These calculated values have been blurred a little, so none is exact

Indium replacing a hafnium atom next to sulfur on the oxygen site in monoclinic HfO2 was studied in approximate HSE06 (remark: a level of In_Hf–S_O may be missing), where its transition level above valence band (+1/-1) equals 2.53 eV.